A fitted model's guesses for materials that may not exist (not simulated directly).

ML-r²SCAN+rVV10 gives the orthorhombic BiTi8O7(010)/fcc copper(111) interface, coincidence cell 3 (remark: this method failed a lab check) a work per unit area to separate the interface into two free surfaces of 1.99 J m⁻².
ML-r²SCAN+U+rVV10 gives the (010) Ba2MnO3 surface (space group Pnma, #62) an ionisation energy of 2.23 eV.
ML-DFT-r2SCAN gives the (0001) BaSrBiNbO6 surface (space group R3, #146) a specific surface energy of 0.71 J m⁻².
ML-DFT-r2SCAN predicts that RbPuGdO5 (space group C2/c, #15) has a ΔHf of -2.90 eV per atom.
ML-PBEsol + spin-orbit coupling predicts that MoPd2Sn (space group Fm-3m, #225) has a room-temperature resistivity of 59 uOhm cm.
ML-r²SCAN+rVV10 predicts that Ba2Sr3Sb4 (space group P2_1/c, #14) has an incompressibility of 34.7 GPa.
ML-r²SCAN+rVV10 predicts that the (001) YCu2ScTe4 surface (space group P2/m, #10) has an ionisation energy of 5.07 eV.
ML-r²SCAN+U and HSE06 gives LaBiTi2O6 (space group Pmc21) an ε(0) of 38.6.
ML-DFT-r2SCAN predicts that the (112) RuW7 surface (space group P4/mmm, #123) has a specific surface energy of 3.37 J m⁻².
ML-HSE06+D3 gives CeRuP8F24 (space group P-42m, #111) a predicted band gap of 1.69 eV.
ML-DFT-r2SCAN gives Sc in dilute solid solution in W (space group Im-3m, #229) a solution energy E_sol (elemental solute reference) of 0.17 eV.
ML-DFT-r2SCAN predicts that a-HfSiO4 covered by Ir3Ta, with 7 O/nm² at the interface (remark: a learned potential made the glass) has a rigid work of separation of 1.62 J m⁻².
ML-DFT-r2SCAN predicts that ZnAl3GeN5 (space group C222_1, #20) has a ΔHf of -1.09 eV per atom.
ML-DFT-HSE06 predicts that amorphous As63Y20Sc13Ti4 oxide (remark: a learned potential made the glass) has a predicted electronic band gap taking tail states into account of 4.72 eV.
ML-DFT-HSE06 predicts that KCuPdO2 (space group Imma, #74) has a ΔHf of -0.83 eV per atom.
ML-DFT-r2SCAN gives Ag5SiS4 (space group I4/m, #87) a room-temperature resistivity of 66 uOhm cm.